Estimates for ideal, clean interfaces

bcc V(100) on a pyrite-type PdAs2(100) substrate was studied in ML-estimated r2SCAN+rVV10, where its ideal work of separation (W_sep) equals 3.98 J m-2.
Within ML-estimated r2SCAN+rVV10, C15 YPt2(110) on a rhombohedral Cs2O(0001) substrate (remark: this method failed a lab check: work of separation) is found to have an ideal work of separation (W_sep) of 0.46 J m-2.